{"formula": "trigonal Rb₃GdP₂O₈", "sg": "P3̄m1", "xc": "ML-r²SCAN", "hole mass [mₑ]": 7}
{"formula": "Sc2(SO3)3", "sg": "P63/m", "xc": "ML-r²SCAN", "hole mass [mₑ]": 10}
{"formula": "tetragonal SnIn₂Te", "sg": "I4̄2d", "xc": "ML-r2SCAN+rVV10", "hole mass [mₑ]": 0.5}
{"formula": "orthorhombic Cu₃YPb₂Ba₂O₈", "sg": "P222₁", "xc": "ML-r²SCAN", "hole mass [mₑ]": 0.7}
{"formula": "Sr3Cr2O8", "sg": "P1", "xc": "ML-r2SCAN+U", "hole mass [mₑ]": 8}
{"formula": "triclinic Bi₆AgNaSe₅S₅", "sg": "P1̄", "xc": "ML-r2SCAN+rVV10", "hole mass [mₑ]": 0.8}
{"formula": "rhombohedral UKSbO₆", "sg": "R3", "xc": "ML-r²SCAN", "hole mass [mₑ]": 4}
{"formula": "orthorhombic NpI₂Cl₂", "sg": "Cmmm", "xc": "ML-r2SCAN+rVV10", "hole mass [mₑ]": 1.8}
{"formula": "triclinic Zr₂Sr₄P₂Se₁₁", "sg": "P1̄", "xc": "ML-HSE06 with spin-orbit coupling where it matters, averaged at 300 K, over all directions", "⟨m_h*⟩ (HSE06) [mₑ]": 2.0}
{"formula": "rhombohedral Cu₆Mn₃Ba₄B₄O₂₂", "sg": "R3", "xc": "ML-r2SCAN+U", "hole mass [mₑ]": 8}
{"formula": "orthorhombic AlMnLiO₄", "sg": "Imma", "xc": "ML-r2SCAN+U", "hole mass [mₑ]": 2.9}
{"formula": "monoclinic Al₃TlKCs₃S₈", "sg": "C2", "xc": "ML-r2SCAN, without spin-orbit coupling, averaged at 300 K, over all directions", "⟨m_h*⟩ [mₑ]": 5}
{"formula": "monoclinic NbRb₂Se₂O", "sg": "C2/m", "xc": "ML-r2SCAN+rVV10", "hole mass [mₑ]": 6}
{"formula": "tetragonal SrCsICl₂", "sg": "P4/mmm", "xc": "ML-r2SCAN+rVV10", "hole mass [mₑ]": 1.9}
{"formula": "Mn4GaAlAs2Se4", "sg": "P2", "case": "carriers: holes", "xc": "ML-HSE06 with spin-orbit coupling where it matters, averaged at 300 K, over all directions", "⟨m_h*⟩ (HSE06) [mₑ]": 1.1}
{"formula": "ZrO(NO3)2", "sg": "Pc", "xc": "ML-r2SCAN+rVV10", "hole mass [mₑ]": 10}
{"formula": "monoclinic HfTl₂Si₂O₇", "sg": "P2₁/m", "xc": "ML-r²SCAN", "hole mass [mₑ]": 2.3}
{"formula": "C12H15Br3", "sg": "P-1", "xc": "ML-r2SCAN+rVV10", "hole mass [mₑ]": 4}
{"formula": "triclinic H₂₂C₂₁N₆Cl₂O₇", "sg": "P1̄", "xc": "ML-r2SCAN+rVV10", "hole mass [mₑ]": 12}
{"formula": "monoclinic CuNiMnO₄", "sg": "C2/c", "xc": "ML-r2SCAN+U", "hole mass [mₑ]": 2.4}
{"formula": "tetragonal NiRb₃H₅", "sg": "P4/mbm", "xc": "ML-r²SCAN", "hole mass [mₑ]": 13}
{"formula": "monoclinic Sn₂Ta₂MgO₈", "sg": "C2", "xc": "ML-r2SCAN+U", "hole mass [mₑ]": 1.7}
{"formula": "K2Rb2HfSe4", "sg": "C2/m", "xc": "ML-r²SCAN", "hole mass [mₑ]": 1.5}
{"formula": "monoclinic C₁₀H₂₀N₂O₈", "sg": "Pc", "xc": "ML-r2SCAN+rVV10", "hole mass [mₑ]": 12}
{"formula": "CsGe2Se4", "sg": "I222", "xc": "ML-r2SCAN+rVV10", "hole mass [mₑ]": 2.2}
{"formula": "rhombohedral Ta₆Ni₅TeO₂₄", "sg": "R3", "xc": "ML-r2SCAN+U", "hole mass [mₑ]": 7}
{"formula": "NaBiS2", "sg": "C222", "xc": "ML-r2SCAN+rVV10", "hole mass [mₑ]": 0.5}
{"formula": "orthorhombic Pt₂NbScGe₂", "sg": "Pmn2₁", "xc": "ML-r²SCAN", "hole mass [mₑ]": 0.8}
{"formula": "hexagonal Mg₃LaN₃", "sg": "P6₃/mmc", "xc": "ML-r²SCAN", "hole mass [mₑ]": 1.3}
{"formula": "BaP7", "sg": "P61", "xc": "ML-r²SCAN", "hole mass [mₑ]": 2.0}
{"formula": "rhombohedral Ca₅Si₂TeS₈", "sg": "R3m", "xc": "ML-HSE06 with spin-orbit coupling where it matters, averaged at 300 K, over all directions", "⟨m_h*⟩ (HSE06) [mₑ]": 1.2}
{"formula": "microcline (AlKSi₃O₈)", "xc": "ML-r²SCAN", "hole mass [mₑ]": 9}